cubic Ba8Te7Se [F-43m], neutral Te monovacancy (V_Te), Te-rich growth conditions by ML-r2SCAN+rVV10 -> defect formation energy 4.48 eV